Approximate values from a learned model for real and hypothetical materials.

Calculations on CsRbK₂Bi₂O₅ (P2₁, monoclinic) with ML-DFT-r2SCAN yield a hole effective mass mh* of 7 m_e.

Calculations on Sr3Ca3HfSe8 (Cm) with ML-DFT-r2SCAN yield a hole effective mass mh* of 0.8 m_e.

Calculations on C₂₂H₂₀CuN₄O₆ (P1̄, triclinic) with ML-DFT-r2SCAN yield a hole effective mass mh* of 19 m_e.

Calculations on FeMnTm₂O₆ (P2₁/c, monoclinic) with ML-r2SCAN+U yield a hole effective mass mh* of 2.2 m_e.

Calculations on KLuO2 (P41212) with an ML model of a calculation of effective masses (r2SCAN on HSE06's structure, without spin-orbit coupling) yield a mean hole effective mass mh* of 3 m_e.

Calculations on Ti₃Sn₂W₂O₁₆ (C222₁, orthorhombic) with ML-r2SCAN+rVV10 yield a hole effective mass mh* of 3 m_e.

With ML-DFT-r2SCAN, we obtain for K₂LiIrH₆ (P3̄m1, trigonal) a hole effective mass mh* of 32 m_e.

With ML-r2SCAN+rVV10, we obtain for Li6MgBiSeBr9 (Pmmn) a hole effective mass mh* of 1.1 m_e.

With ML-r2SCAN+rVV10, we obtain for EuAt₂ (P3̄m1, trigonal) a hole effective mass mh* of 20 m_e.

With ML-HSE06 with spin-orbit coupling where it matters, averaged at 300 K, over all directions, we obtain for ordered Mg₀.₆Cd₀.₄S (I4̄m2, tetragonal) a HSE06 mean hole effective mass mh* of 1.3 m_e.

With ML-r2SCAN+rVV10, we obtain for Sr4As2Te (Fd-3m) a hole effective mass mh* of 4 m_e.

With ML-r2SCAN+rVV10, we obtain for ordered In₀.₅Ga₀.₅GeAsS (R3m, rhombohedral) a hole effective mass mh* of 0.4 m_e.